Compound	Space group	System	Functional	Result
Be	Fm-3m	dilute Y solute	ML-DFT (r2SCAN)	dissolution energy from the elemental solute 3.02 eV
Sb₃Pd(211) surface	Pm3̄m	-	ML-DFT (r2SCAN)	electron work function 4.50 eV
Li₂TaO₃	P2₁/m	-	ML-DFT (r2SCAN)	enthalpy of formation -2.59 eV per atom
RaNiZn(111) surface	P2₁3	-	ML-DFT-PBEsol	surface energy σ 0.64 J/m^2
Au(Pb) alloy at 800 K	-	-	ML-DFT (r2SCAN)	GB segregation free energy -0.45 eV
HoMnSi	Pnma	-	ML-DFT (r2SCAN)	bulk modulus 87 GPa
amorphous As64Al29Ta7 oxide	-	-	an ML model of a learned potential	volumetric mass density 3.59 g/cm^3
Ba₆ScSi₃Rh₃	P3̄m1	-	ML-r2SCAN+rVV10	bulk modulus 20.9 GPa